Estimated by a model fitted to DFT

crystal & theory & remark & work of separation [J/m²] \\
\hline
Pm-3m TbZn(100)/Fd-3m C(110) stack & ML-predicted r²SCAN+rVV10 & this method failed a lab check: work of separation & 4.75 \\
Pnma YCuS2(100)/Ibam SiSe2(010) stack & ML-predicted r²SCAN+rVV10 & - & 0.32 \\